A fitted model's guesses for known or invented materials:

triclinic C10H7Br2NO3Se [No. 2] was studied in ML-r2SCAN+rVV10, where its estimated band-gap energy equals 2.6 eV.